# Neural-network predictions for possibly hypothetical materials (not first-principles results)

Compound, Symmetry, System, Functional, Remark, Result
(Al0.62La0.21Sc0.17)2O3 glass, -, -, ML-r²SCAN+rVV10, a learned potential made the glass, per-atom formation energy -3.5 eV/atom
film of orthorhombic ZrSi(001) on rhombohedral RbLuS2(10-14), -, -, ML-r²SCAN+rVV10 with HSE06 band edges, this method failed a lab check, n-type Schottky barrier height 0.8 eV
amorphous Si90H10 at 2.230 g/cm³, -, -, ML-r2SCAN meta-GGA, a learned potential made the glass, static k value 15
Ti-La-Hf-O glass (cation ratio Ti:La:Hf = 35:34:31), -, -, ML-r²SCAN+rVV10, a learned potential made the glass, material density 6.5 g/cm³
GdZnSi, P-6m2, -, ML-DFT-LDA, -, bulk modulus 97 GPa
K2NpS3, C2/m, -, ML-HSE06 hybrid DFT, -, predicted electronic band gap 2.6 eV
LiSnN, P63mc, "neutral Sn vacancy, Sn-rich", ML-r2SCAN meta-GGA, -, formation energy 2.5 eV
Ta-Ge-O glass (cation ratio Ta:Ge = 73:27), -, -, ML-r²SCAN+rVV10, a learned potential made the glass, modulus of elasticity 84 GPa
Na3CrAs2F3, P4/ncc, -, ML-r2SCAN meta-GGA, -, bulk modulus 48 GPa
Ca15InCu5B18Rh36, P2_1/m, -, ML-r2SCAN meta-GGA, -, shear modulus G 75 GPa
Ti4VGe3, I4/mmm, (314) surface, ML-r2SCAN meta-GGA, -, E_vac − EF 4.0 eV
a-SiO2/a-HfO2 interface with Yb–Nb oxide interlayer (cation ratio 50:50), -, -, ML-r2SCAN meta-GGA, a learned potential made the glass; this method failed a lab check; the HfO2 is largely crystalline, threshold voltage shift -0.09 V
Sn3O, R32, -, ML-DFT-LDA, -, formation energy per atom -0.6 eV/atom
Ta2Ni3Al, P6_3/mmc, -, ML-r2SCAN meta-GGA, -, formation energy per atom -0.4 eV/atom
Nb2Te5, P2_1/m, -, ML-r²SCAN+D4, -, predicted electronic band gap 0.0 eV
"cubic Cu(111)/cubic PrHg(100), coincidence cell 3", -, -, ML-r²SCAN+rVV10, this method failed a lab check, work of separation 2.6 J m-2